Values estimated by a neural network for known or invented materials (not simulated directly):

Calculations on tetragonal Ir8Ag4In2VMnY2 (space group No. 129) with ML-r²SCAN yield a shear modulus μ of 67 GPa.
Calculations on the a-ZrO2–largely disordered Hf3Ru interface, interfacial oxygen 7 nm⁻² with ML-r²SCAN (remark: a learned potential made the glass) yield a work per unit area to separate the interface without relaxation of 4.00 J m-2.
With ML-r2SCAN+rVV10 with HSE06 band edges, we obtain for the defect chalcopyrite ZnAl2Se4(100)/hexagonal WSe2(0001) interface a VBM of ZnAl2Se4 relative to WSe2 of -2.38 eV.
With ML-r2SCAN+rVV10, we obtain for amorphous hafnium yttrium zirconium oxide (Y/(Hf+Y+Zr) = 0.16, Zr/(Hf+Y+Zr) = 0.14) (remark: a learned potential made the glass) a volumetric mass density of 8.30 g/cm^3.
With ML-r2SCAN+rVV10, we obtain for the TiTe2/ML WSSe (Se side down) contact an energy per unit area to separate the interface into unrelaxed slabs of 0.28 J m-2.
With ML-r2SCAN+rVV10 with HSE06 band edges, we obtain for the Cu(110)/ML SnSe contact (remark: this method failed a lab check) a ΦBn of 0.56 eV.
Calculations on monoclinic Cr2OF3 (space group No. 12) with ML-r2SCAN+rVV10 yield a bulk modulus K of 84 GPa.
Calculations on the hexagonal BN(0001)/orthorhombic MgB7(001) interface with ML-r2SCAN+rVV10 with HSE06 band edges yield a VBM of BN relative to MgB7 of -1.89 eV.
With ML-r2SCAN+rVV10 with HSE06 band edges, we obtain for a Si substitutional on P in orthorhombic barium indium phosphide (Ba2In5P5) (space group No. 62) (remark: further charges may be stable) an acceptor ionization energy (0/-) of 0.02 eV.
Calculations on amorphous AlON (40.6 at.% Al, 56.4 at.% O and 3 at.% N) with ML-r²SCAN (remark: a learned potential made the glass) yield a predicted band gap including tail states of 3.65 eV.
With ML-r²SCAN, we obtain for orthorhombic thorium niobium hydride (ThNbH3) (space group No. 63) an E_form of -0.50 eV per atom.
With ML-HSE06+SOC, we obtain for the In0.1875Al0.125Ga0.6875As/In0.25Ga0.75As0.3125P0.6875 interface, (110) orientation, at the in-plane lattice constant of Si (remark: this method failed a lab check) a VBM of In0.1875Al0.125Ga0.6875As relative to In0.25Ga0.75As0.3125P0.6875 of 0.35 eV.
With ML-HSE06, on the structure from r2SCAN+rVV10, we obtain for triclinic samarium thulium scandium sulfide (Sm3TmSc4S12) (space group No. 1) an ε∞ (HSE06) of 6.74.
With ML-r2SCAN+rVV10, we obtain for the As_Se + Se_As antisite pair in cubic arsenic monoselenide (space group No. 225) (charge: 0) an energy required to interchange two atoms on nearby lattice sites of 0.13 eV.
With ML-r²SCAN, we obtain for orthorhombic Sc-Hf-Ir compound ScHf2Ir (space group No. 63) a bulk modulus K of 119 GPa.
Calculations on trigonal Nb4InTe12Ir3S (space group No. 156) with ML-r2SCAN+rVV10 yield an E_form of -0.49 eV per atom.